crystal; space group; system; theory; result
O8ScTa2Y; P-1; -; ML-r2SCAN and HSE06; optical birefringence 0.085
Sr3InN3; Cmcm; at 300 K; ML-r²SCAN; frequency ω at which the normalized cumulative κL reaches 50% 48.0 1/cm
Br2Cs2I4Ta; C2/m; -; ML-r2SCAN+rVV10 shifted to the HSE06 gap; energy at which direct absorption first reaches 10 per micrometre 2.49 eV
AgNa2Se6Y3; C2/m; -; ML-HSE06; predicted minimum direct band gap 2.79 eV